A fitted model's guesses for possibly hypothetical materials (not calculations):

formula	functional	remark	εs
amorphous Al₀.₅₆Si₀.₂₃La₀.₂₁O₁.₆₁₅	ML-DFT-r2SCAN	a learned potential made the glass	10.6
amorphous N46C24H16O14 at 2.462 g/cm³	ML-DFT-r2SCAN	a learned potential made the glass	7.03
amorphous Al74Hf26 oxynitride with 39% N	ML-DFT-r2SCAN	a learned potential made the glass	12.8
amorphous Si65Y23B12 oxide	ML-DFT-r2SCAN	a learned potential made the glass	6.57
amorphous HfAlSiOxNy (Hf:Al:Si = 45:32:23, O:N = 50:50)	ML-DFT-r2SCAN	a learned potential made the glass	15.3
amorphous Zn47Si34P19 oxide	ML-DFT-r2SCAN	a learned potential made the glass	7.08
amorphous Si₀.₄₆Al₀.₂₈Na₀.₁₆B₀.₁O₁.₅₇	ML-DFT-r2SCAN	a learned potential made the glass	5.26
amorphous Ba₀.₆Ti₀.₄O₁.₄	ML-DFT-r2SCAN	a learned potential made the glass	15.3